## In0.1875Ga0.8125N/In0.1875Al0.5Ga0.3125N on GaN(0001)
ML-HSE06 + spin-orbit coupling results
remark: this method failed a lab check
Ev(In0.1875Ga0.8125N) - Ev(In0.1875Al0.5Ga0.3125N): 0.3 eV

## a-Ge26Te48S26
ML-r²SCAN with HSE06's shift results
remark: a learned potential made the glass; this method failed a lab check
estimated Tauc bandgap Eg: 0.8 eV